Output of a DFT surrogate for real and hypothetical materials (not first-principles results):

Crystal & Functional & Remark & Result \\
\hline
a-Ge5Sb19Se68Te8 & ML-hybrid DFT (HSE06) & a learned potential made the glass & predicted gap without tail states 1.57 eV \\
a-Si0.82La0.12Ti0.06O1.94 & ML-DFT (r2SCAN) & a learned potential made the glass & predicted gap with tail states 3.79 eV \\
a-Al11Ge29S60 & ML-r2SCAN+D3 & a learned potential made the glass & predicted gap without tail states 2.27 eV \\
a-Y0.5Si0.38Ti0.12O1.75 & ML-DFT (r2SCAN) & a learned potential made the glass & predicted gap with tail states 3.52 eV \\
a-Si0.61Y0.31Sc0.08O1.805 & ML-hybrid DFT (HSE06) & a learned potential made the glass & predicted gap with tail states 5.81 eV \\
amorphous Ga82Se18 & ML-r2SCAN+D3 & a learned potential made the glass & predicted gap without tail states 1.65 eV \\
amorphous Ge21As20S59 & ML-r2SCAN+D3 & a learned potential made the glass & predicted gap without tail states 2.20 eV \\
amorphous La37Ta30Mg23As10 oxide & ML-DFT (r2SCAN) & a learned potential made the glass & predicted gap with tail states 4.00 eV \\
amorphous Si65Sc28Ta7 oxynitride with 27% N & ML-DFT (r2SCAN) & a learned potential made the glass & predicted gap with tail states 3.11 eV \\
a-Ta0.52Al0.26La0.22O2.02 & ML-DFT (r2SCAN) & a learned potential made the glass & predicted gap with tail states 3.93 eV \\
amorphous Sb95Ti5 oxide & ML-DFT (r2SCAN) & a learned potential made the glass & predicted gap with tail states 2.37 eV \\
a-Ta0.41Sc0.32Al0.27O1.91 & ML-hybrid DFT (HSE06) & a learned potential made the glass & predicted gap with tail states 4.98 eV \\
amorphous As49Al39Ta12 oxynitride with 20% N & ML-DFT (r2SCAN) & a learned potential made the glass & predicted gap with tail states 2.83 eV \\
a-AlSiOxNy (Al:Si = 57:43, O:N = 93:7) & ML-DFT (r2SCAN) & a learned potential made the glass & predicted gap with tail states 3.88 eV \\
a-Al0.49Mg0.3Ga0.15Ti0.06O1.38 & ML-DFT (r2SCAN) & a learned potential made the glass & predicted gap with tail states 3.53 eV \\
amorphous Al37Si36Y27 oxynitride with 11% N & ML-DFT (r2SCAN) & a learned potential made the glass & predicted gap with tail states 3.85 eV \\
amorphous As82Sc18 oxynitride with 9% N & ML-hybrid DFT (HSE06) & a learned potential made the glass & predicted gap with tail states 4.03 eV \\
amorphous Ge15As13S72 & ML-hybrid DFT (HSE06) & a learned potential made the glass & predicted gap without tail states 3.06 eV \\
a-As36S24Sb10Se30 & ML-r2SCAN+D3 & a learned potential made the glass & predicted gap without tail states 1.73 eV \\
a-Al0.69Sc0.31O1.5 & ML-hybrid DFT (HSE06) & a learned potential made the glass & predicted gap with tail states 5.31 eV \\
amorphous La76Ta18Si6 oxide & ML-hybrid DFT (HSE06) & a learned potential made the glass & predicted gap with tail states 4.98 eV \\
a-Ge7S79Sb14 & ML-r2SCAN+D3 & a learned potential made the glass & predicted gap without tail states 1.83 eV \\
a-Ge15S70Sb15 & ML-r2SCAN+D3 & a learned potential made the glass & predicted gap without tail states 2.07 eV \\
a-Si0.76Mg0.18Sc0.06O1.79 & ML-DFT (r2SCAN) & a learned potential made the glass & predicted gap with tail states 4.41 eV \\
amorphous Si53Ru28La19 oxide & ML-DFT (r2SCAN) & a learned potential made the glass & predicted gap with tail states 2.78 eV \\
a-SiYLaOxNy (Si:Y:La = 88:9:3, O:N = 72:28) & ML-DFT (r2SCAN) & a learned potential made the glass & predicted gap with tail states 3.56 eV \\
a-SiAlOxNy (Si:Al = 54:46, O:N = 61:39) & ML-hybrid DFT (HSE06) & a learned potential made the glass & predicted gap with tail states 4.38 eV \\
a-Te0.5La0.5O1.75 & ML-hybrid DFT (HSE06) & a learned potential made the glass & predicted gap with tail states 3.97 eV \\
a-Si–La–O (28.5 at.% Si, 5.8 at.% La and 65.7 at.% O) & ML-DFT (r2SCAN) & a learned potential made the glass & predicted gap with tail states 4.55 eV \\
amorphous As26Ge16Se58 & ML-hybrid DFT (HSE06) & a learned potential made the glass & predicted gap without tail states 2.23 eV \\
a-Ge16Se77Si7 & ML-hybrid DFT (HSE06) & a learned potential made the glass & predicted gap without tail states 2.44 eV \\
amorphous Ge74Ta23Mg3 oxide & ML-DFT (r2SCAN) & a learned potential made the glass & predicted gap with tail states 3.80 eV \\